# A fitted model's guesses for known or invented materials

crystal & symmetry & functional & plasma energy [eV] \\
\hline
Sr2LaZn2Si12Ir & I-4 & ML-r²SCAN & 2.08 \\
Ir$_{6}$Pt$_{6}$La & No. 71 & ML-r²SCAN & 3.81 \\
SmMn$_{4}$Cu$_{3}$Si$_{8}$Ag$_{4}$ & No. 2 & ML-r²SCAN+U & 2.21 \\
AuSn$_{2}$Ag$_{6}$In$_{4}$Ca$_{4}$ & No. 107 & ML-r²SCAN & 4.67 \\
Pd$_{6}$S & No. 163 & ML-r²SCAN & 3.08 \\
AsTe$_{3}$ & No. 166 & ML-r²SCAN & 9.52 \\
Sn$_{2}$Ni$_{4}$Mg$_{3}$ & No. 164 & ML-r²SCAN & 5.19 \\
RuZnSn4 & I4/mcm & ML-r²SCAN & 2.64 \\
CaYSi4 & I-4m2 & ML-r²SCAN & 4.35 \\
Ag$_{3}$ZrGeC$_{3}$O$_{6}$ & No. 194 & ML-r²SCAN & 2.54 \\
Pt$_{3}$Fe$_{9}$Ga$_{20}$Zr$_{8}$ & No. 123 & ML-r²SCAN & 1.91 \\
In$_{6}$LaSr$_{2}$ & No. 191 & ML-r²SCAN & 3.54 \\
Er$_{6}$Sr$_{2}$Ge$_{3}$TeS$_{3}$ & No. 12 & ML-r²SCAN+rVV10 & 2.53 \\
ordered Sr$_{0.5}$Ca$_{1.5}$Al$_{0.75}$In$_{2.25}$Ge$_{4}$ & No. 38 & ML-r²SCAN & 2.70 \\
TiRh3Ga2 & Cmmm & ML-r²SCAN & 3.53 \\
Ca2Co3AlAs4 & P2/m & ML-r²SCAN & 2.59 \\